compound  method  remark  result
trigonal magnesium bromide (0001) deposited on cubic gadolinium titanate (100)  ML-r²SCAN+rVV10 with HSE06 band edges  4f levels left out  VBO (MgBr₂ relative to Gd₂Ti₂O₇) -1.1 eV
cubic zinc telluride (110) deposited on rhombohedral aluminum carbide (0001)  ML-r²SCAN+rVV10 with HSE06 band edges  -  VBO (ZnTe relative to Al₄C₃) -0.2 eV